Predictions of a model fitted to DFT for possibly hypothetical materials (not simulated directly):

According to ML-r2SCAN+rVV10, a PtTe contact to 1L PdS2 has an unrelaxed W_sep of 0.32 J m⁻².
According to ML-r2SCAN on a learned potential's paths, Na migration by the interstitial mechanism in Na2TaNbO6 (R3) (charge: 1, path: the easiest) has a migration barrier of 0.54 eV.
At the ML model of the study of a defect (r2SCAN+rVV10, against HSE06's band edges) level, interstitial H in Cu2MgSnTe4 (I-42m) (remark: further charges may be stable) shows an energy of formation of the defect with the Fermi energy at the gap centre, in the growth limit that favours it of 1.75 eV.
According to ML-r2SCAN and r2SCAN+rVV10, Na2P (C2/m) has an electronic contribution to the dielectric constant of 6.15.
At the ML-r2SCAN with HSE06 band edges level, the ScPd3/SiGe(001) interface (remark: this method failed a lab check) shows an n-type Schottky barrier of 0.61 eV.
According to ML-r2SCAN, ZnCoGa (Imma) has an elastic shear modulus of 68 GPa.
At the ML-r2SCAN+U level, ZnNiTi2O6 (C2) (remark: without LO-TO splitting) shows an ω_max(Γ) of 725 1/cm.
At the ML-r2SCAN level, SnMo2O8 (C2/m) shows a bulk modulus B of 29.8 GPa.